Approximate values from a learned model for materials that may not exist (not first-principles results)

BaHo2ZnO5 in Pnma, No. 62, Zn–Ba exchange defect, charge: 0 by ML-r2SCAN → energy to exchange two nearby atoms 3.48 eV
Na4OsN3 in Cc, No. 9, Os–N exchange defect, charge: 0 by ML-r2SCAN → energy to exchange two nearby atoms 3.68 eV